Estimates, from a fitted model

For each compound: ML-estimated T_m [K]; ML-estimated Debye temperature [kelvin]; ML-estimated heat of formation [eV/atom]
Cd0.05Zn0.95As2 = 1034 288 -0.23
La2PrCoBO7 = 1863 402 -3.19
CaRh6Ir2 = 1988 388 -0.12
P3 Y6Al2GeTe14 = 1357 204 -1.21
Cs3GdI6 = 914 99.6 -1.73
Tl4Sn4S9 = 854 170 -0.46
NiAgOsF7 = 879 249 -1.79
P63/mmc ZrBe2 = 1921 558 -0.28
DyZn4 = 1213 310 -0.37
BaSr2I3Cl3 = 966 173 -2.45
YSn = 1866 281 -0.87
IF3 (#2) = 359 174 -1.33
ZnBi2Se4 = 1018 176 -0.45
NF3 = 76.7 139 -0.56
Cu12Br4S13 = 870 244 -0.31
Br3Tl (#12) = 436 103 -0.58
Al2CdSi2O8 = 1757 501 -3.01
VPd13 = 1550 283 -0.06
Ta12P5 = 2551 323 -0.71
Cu2Br = 925 178 -0.31
CsSeF5 = 468 155 -2.19
Yb3K = 808 106 -0.02
Nb0.36Zr0.64 = 1838 182 -0.05
Re4(As2O)3 = 1423 265 -0.46